Estimated by a model fitted to DFT

Q: What does ML-predicted HSE06 give for a single Ti atom replacing Hf immediately neighbouring interstitial Cr in polar orthorhombic HfO2 (remark: shallow levels aren't counted)?
A: The ε(+1/0) − E_V is 3.41 eV.